Neural-network predictions for known or invented materials (not calculations)

When Ti7Ag2C2O3 (Fd-3m) is calculated with ML-r2SCAN, the mean linear thermal expansion at 300 K is 8 ppm/K. When Sr3MgPtO6 (R-3c) is calculated with ML-r2SCAN, the mean linear thermal expansion at 300 K is 12 ppm/K.